# A fitted model's guesses for real and hypothetical materials

Task: estimate the ML-r2SCAN+rVV10 result for CaAuBi (Immm).
Answer: compression modulus 56 GPa

Task: estimate the ML-r2SCAN+rVV10 result for Y₃Ru₂In (P3̄m1).
Answer: compression modulus 101 GPa

Task: estimate the ML-DFT-r2SCAN result for LaP3N6 (Pbca).
Answer: compression modulus 153 GPa

Q: What does ML-DFT-r2SCAN give for Zr₄Ir₃Pt (Pm)?
A: The compression modulus is 180 GPa.